ML-HSE06 predicts that KBr3 (space group Pnma) has a predicted energy gap of 3.14 eV. ML-HSE06 predicts that NbVPd4O12 (space group P42/mnm) has a predicted energy gap of 0.31 eV. ML-HSE06 predicts that Ba3Tl2GaP3Se3 (space group P3m1, trigonal) has a predicted energy gap of 0.52 eV. ML-HSE06 gives K2Sb2(C2O4)F6 (space group C2/c, monoclinic) a predicted energy gap of 4.61 eV.